# Approximate values from a learned model for known or invented materials (not first-principles results)

Calculations on Ti6NbN7 [R-3] with ML-r2SCAN yield a bulk modulus B of 301 GPa.

With ML-HSE06, we obtain for SnCrTe2 [R3m] an estimated bandgap energy of 0.00 eV.

With ML-r²SCAN+rVV10, we obtain for melt-quenched amorphous 51.5In2O3·28.8SnO2·19.7SiO2 (remark: a learned potential made the glass) an elastic modulus (E) of 105 GPa.

With ML-RPBE, we obtain for TaPd3 (118) [I4/mmm] a CO adsorption energy using the revised PBE functional of Hammer, Hansen and Nørskov of -1.22 eV.

With an ML model of the study of adsorption in HSE06+D4 (starting from r²SCAN+rVV10's structures), we obtain for the (010) surface of NaGeS2 [P-1] a CO adsorption energy (HSE06+D4) of -0.23 eV.

Calculations on CaBiO2Br [P21/m] with ML-HSE06 yield an estimated bandgap energy of 4.40 eV.

With ML-G0W0 with spin-orbit coupling, we obtain for UGeO4 [I41/a] an estimated bandgap energy of 2.80 eV.

Calculations on lanthanum dicarbide/α-Ga2O3(0001) with ML-r²SCAN with HSE06 band edges (remark: this method failed a lab check) yield a barrier height Φ_Bn of 0.13 eV.

Calculations on Pd and Sn on each other's sites in BaPdSn3 [I4mm] (charge: 0) with ML-r2SCAN yield an E_f (close antisite pair) of 0.98 eV.

With ML-r2SCAN, we obtain for RbNa3Re4Br8F18 [P4mm] a m_h* of 10.2 m₀.

With ML-r2SCAN, we obtain for LiScNiGe [F-43m] an average electron effective mass of 1.26 m₀.

Calculations on CaBe(CN2)2 [I-42d] with ML-HSE06 yield an estimated bandgap energy of 5.15 eV.

Calculations on the GaAs0.5P0.4375Sb0.0625/In0.625Al0.375P interface (substrate: GaAs(001)) with ML-HSE06+SOC (remark: this method failed a lab check) yield a VBO (GaAs0.5P0.4375Sb0.0625 − In0.625Al0.375P) of 0.56 eV.

Calculations on Pd3LiBi2Sb6 (11-20) [R-3] with ML-RPBE yield a ΔE_O (RPBE) of 0.61 eV.

With ML-r²SCAN+rVV10, we obtain for Mg4ZnS5 [R3m] an isotopically pure average lattice thermal conductivity at 300 K (r2SCAN, BTE) of 17.6 W/(m·K).

Calculations on amorphous Al73Hf27 oxynitride with 14% N with ML-r2SCAN (remark: a learned potential made the glass) yield a static relative permittivity of 12.0.